# ML estimates

[ML-r²SCAN] SiO2/HfO2 (amorphous, oxide dipole layer with C/La = 75/25) (remark: a learned potential made the glass; this method failed a lab check; the HfO2 is largely crystalline): ΔVt = -0.660 V